Q: What does ML-r²SCAN with hybrid band edges give for amorphous BGaO3 on Si3Ge (remark: a learned potential made the glass; this method failed a lab check)?
A: The electron barrier is 1.10 eV.

Q: What does ML-HSE06 give for Cd3EuI8 (R-3m)?
A: The estimated band gap is 1.98 eV.

Q: What does ML-HSE06 + SOC give for the InAsP (P fraction 0.1875)/InAsP (P fraction 0.6875) heterojunction (substrate: GaSb(001)) (remark: this method failed a lab check)?
A: The hole barrier from the first layer into the second is 0.10 eV.

Task: estimate the ML-HSE06 result for the (11-20) facet of BeSnO3 (R3c) (from the bulk band edges).
Answer: ionization potential 9.35 eV

Q: What does ML-r²SCAN+rVV10 with HSE06 band edges give for Ta3Al2C (100) on a KCl (100) substrate (remark: this method failed a lab check)?
A: The electron barrier is 1.46 eV.

Task: estimate the ML-r²SCAN on a learned potential's paths result for Li migration by the vacancy mechanism in Li2HgIrS4 (I-42m) (charge: 1, path: the easiest).
Answer: migration barrier 0.65 eV

Task: estimate the ML-r²SCAN+rVV10 result for a dilute solid solution of niobium in bismuth (R-3m).
Answer: heat of solution from its element 2.59 eV

Q: What does ML-r²SCAN+rVV10 give for C42H30N2O2 (Pmmn)?
A: The mean electron effective mass is 4.6 electron masses.